ML-r²SCAN predicts that Ir2P on CdSe(10-10) has a specific interface energy γi of 1.0 J/m2. ML-r²SCAN predicts that K₃Nb(O₂)₄ in I-42m, #121 has a shear modulus μ of 19 GPa. ML-r²SCAN+rVV10 gives P₆H₈N₂ in P2₁/c, #14 an effective hole mass of 1.8 m0. ML-r²SCAN predicts that W3Sn on amorphous HfO2 (remark: a learned potential made the glass) has an ideal work of separation with unrelaxed surfaces of 0.7 J/m2. ML-r²SCAN gives SrCo₂Sn₂ in I4/mmm, #139 a shear modulus μ of 38 GPa. ML-r²SCAN+rVV10 gives glassy gallium-selenium (3 at.% Ga and 97 at.% Se) (remark: a learned potential made the glass) a ΔEf of 0.0 eV/atom. ML-r²SCAN gives Li2Y4W7O22 in P3 (remark: without LO-TO splitting) a maximum zone-center phonon frequency (no LO-TO splitting) of 827 cm^-1. ML-r²SCAN gives SrInMo2O8 in C2/c a compression modulus of 94 GPa. ML-HSE06 gives Ba₄GeSiSe₈ in Pmc2₁, #26 a predicted band gap Eg of 2.6 eV. ML-r²SCAN+U and HSE06 predicts that Na2BaCoV2O8 in P-3 has an optical dielectric constant of 3.6. ML-r²SCAN predicts that CaHfPd₂(1 1 1) in Fm-3m, #225 has a work function φ of 2.6 eV. ML-r²SCAN+rVV10 predicts that Ca₃Ga₃TaGe₂O₁₄ in P2₁, #4 has a compression modulus of 104 GPa. ML-r²SCAN+rVV10 predicts that glassy Al₂₂.₈Nb₈.₈Ta₃.₅O₆₄.₉ (remark: a learned potential made the glass) has an E-modulus of 127 GPa. ML-HSE06 with spin–orbit coupling predicts that AlP/In₀.₀₆₂₅Ga₀.₉₃₇₅As₀.₅P₀.₅ (substrate: Si(001)) (remark: this method failed a lab check) has a valence band offset of AlP with respect to In₀.₀₆₂₅Ga₀.₉₃₇₅As₀.₅P₀.₅ of -1.0 eV. ML-r²SCAN+rVV10 with HSE06 band edges gives LaAlO₃(110) (Pm-3m) on SrS(100) (Fm-3m) a valence band offset of LaAlO₃ with respect to SrS of -1.6 eV. ML-r²SCAN gives crystalline Cr3V on amorphous ZrO2 with 2 O/nm² between them (remark: a learned potential made the glass; this method failed a lab check) an effective work function of 3.9 eV.